{"formula": "Tm2Se2O7", "sg": "No. 227", "xc": "ML-DFT (r2SCAN)", "polaronic binding energy of a conduction electron [meV]": 159}
{"formula": "CaSnOTe", "sg": "No. 62", "xc": "ML-r²SCAN+rVV10 and r²SCAN", "polaronic binding energy of a conduction electron [meV]": 23}
{"formula": "Ag6As2Pb3Se12", "sg": "P1", "xc": "ML-DFT (r2SCAN)", "polaronic binding energy of a conduction electron [meV]": 18}
{"formula": "ScO3", "sg": "No. 18", "xc": "ML-r²SCAN+rVV10 and r²SCAN", "polaronic binding energy of a conduction electron [meV]": 270}
{"formula": "Ba(SH)Br", "sg": "No. 62", "xc": "ML-DFT (r2SCAN)", "polaronic binding energy of a conduction electron [meV]": 87}
{"formula": "Ba7Zr(BO3)6", "sg": "No. 148", "xc": "ML-DFT (r2SCAN)", "polaronic binding energy of a conduction electron [meV]": 282}
{"formula": "TbAgS2", "sg": "P21/c", "xc": "ML-DFT (r2SCAN)", "polaronic binding energy of a conduction electron [meV]": 33}
{"formula": "GaAs2", "sg": "No. 187", "xc": "ML-DFT (r2SCAN)", "polaronic binding energy of a conduction electron [meV]": 3}